Values estimated by a neural network (not first-principles results)

orthorhombic ZnSrBaSbP in Cmc2_1 by ML-r2SCAN+rVV10 → estimated direct gap E_g^dir 0.77 eV
orthorhombic FeZrKSiSe6 in Aea2 by ML-HSE06 → estimated direct gap E_g^dir 1.85 eV
triclinic Sn3Ag6ZnMg2Te12 in P-1 by ML-GW (G0W0 from r2SCAN) → estimated direct gap E_g^dir 1.03 eV
tetragonal K5CsTe3 in P4_2/mnm by ML-HSEsol → estimated direct gap E_g^dir 2.73 eV
Rb2K2TiSiF12 in P-3m1 by ML-HSE06 → estimated direct gap E_g^dir 6.68 eV
Hf3SnMoO11 in P-1 by ML-r2SCAN+rVV10 → estimated direct gap E_g^dir 2.40 eV
monoclinic C5H5AgN2O2 in P2_1/c by ML-r2SCAN+rVV10 → estimated direct gap E_g^dir 3.19 eV
trigonal HgBe3Mg12Se16 in P-3m1 by ML-r2SCAN+rVV10 → estimated direct gap E_g^dir 1.57 eV